Estimates for ideal, clean interfaces

surrogate r2SCAN+rVV10 run on LaPt2(110) [Fd-3m]/cobalt aluminide (110) [Pm-3m] junction finished: work of separation = 3.25 J/m²